Within ML-r²SCAN, SrNi6SiAs3 (space group Pmm2) is found to have an ε_2 at 1 eV excluding the intraband (Drude) term of 34. Sr2Y2NiPt9 (space group P-6m2) was studied in ML-r²SCAN, where its ε_2 at 1 eV excluding the intraband (Drude) term equals 38.